Surrogate-model predictions for known or invented materials (not calculations)

| Crystal | Symmetry | Case | Method | Remark | Result |
|---|---|---|---|---|---|
| triclinic Ba₄Mg₆Zr₃ZnGa₂Ag₄ | P1 | - | ML-DFT (r2SCAN) | - | E_coh 2.90 eV per atom |
| InₓGa₁₋ₓAs (x = 0.25)/Hg₀.₅Zn₀.₅S₀.₆₈₇₅Se₀.₃₁₂₅ heterostructure, strained to InAs (001) | - | - | ML-HSE06 + SOC | - | estimated band gap of In₀.₂₅Ga₀.₇₅As 0.285 eV |
| Hf5Nb | C2/c | - | ML-DFT (r2SCAN) | - | L* (CIELAB colour) 77.7 |
| orthorhombic ScNi₁₂Te₁₁Ir₄Pt₄ | Cmmm | - | ML-DFT (r2SCAN) | - | spin polarization at E_F -7 % |
| cubic EuNiF₃ | Pm3̄m | - | ML-DFT (r2SCAN) | - | estimated electronic band gap E_g with SOC included 0.00 eV |
| trigonal MgCd₄Se₅ | P3m1 | - | ML-r2SCAN shifted to the HSE06 gap | - | α_dir(589 nm) 2.6 per μm |
| trigonal platinum disulphide (PtS₂) | P3̄m1 | substitutional N impurity at the S site (NS), in the growth that favours it most | ML-r2SCAN+rVV10 with HSE06 band edges | further charges may be stable | defect formation energy of the +1 charge state for E_F at the valence band edge 4.11 eV |
| tetragonal Ni₂IrZn | P4/mmm | - | ML-DFT (r2SCAN) | - | imaginary part of the interband dielectric function at 1 eV 58 |